| Crystal | Method | Electron barrier [eV] |
|---|---|---|
| KBr (110) (rock salt structure) covered by CuPd (110) | ML-r²SCAN+rVV10 with HSE06 band edges | 2.36 |
| YVO4 (110) (zircon structure) covered by Mo (110) | ML-r²SCAN+rVV10 with HSE06 band edges | 0.36 |
| PbWO4 (101) (scheelite structure) covered by Ag (111) | ML-r²SCAN+rVV10 with HSE06 band edges | 1.95 |
| CaTiO3 (001) (orthorhombic perovskite structure) covered by Ru (0001) | ML-r²SCAN+rVV10 with HSE06 band edges | 0.29 |
| RuAl(110) on SnO2(110) (rutile structure) | ML-r²SCAN+rVV10 with HSE06 band edges | -0.24 |
| HfO2 (−111) (baddeleyite structure) covered by Cu3Au (111) | ML-r²SCAN+rVV10 with HSE06 band edges | 2.10 |
| LiYF4 (112) (scheelite structure) covered by Ir (001) | ML-r²SCAN+rVV10 with HSE06 band edges | 4.86 |
| KCl (001) (rock salt structure) covered by Pt (111) | ML-r²SCAN+rVV10 with HSE06 band edges | 3.73 |
| Nb2O5 (111) (B-type pentoxide structure) covered by Au (111) | ML-r²SCAN+rVV10 with HSE06 band edges | 0.96 |
| PbO (001) (litharge structure) covered by Cu (001) | ML-r²SCAN+rVV10 with HSE06 band edges | 0.65 |
| CaSnO3 (001) (orthorhombic perovskite structure) covered by Cu (001) | ML-r²SCAN+rVV10 with HSE06 band edges | 0.78 |
| InTaO4 (−111) (wolframite structure) covered by Ni (111) | ML-r²SCAN+rVV10 with HSE06 band edges | 2.11 |
| LiNbO3 (11−20) (lithium niobate structure) covered by Zr (0001) | ML-r²SCAN+rVV10 with HSE06 band edges | 0.69 |
| NaTaO3 (010) (orthorhombic perovskite structure) covered by Zr (0001) | ML-r²SCAN+rVV10 with HSE06 band edges | 0.05 |
| Si2N2O (110) (sinoite structure) covered by Pb (111) | ML-r²SCAN+rVV10 with HSE06 band edges | 4.23 |
| La2O3 (0001) (A-type sesquioxide structure) covered by Ti (0001) | ML-r²SCAN+rVV10 with HSE06 band edges | 0.88 |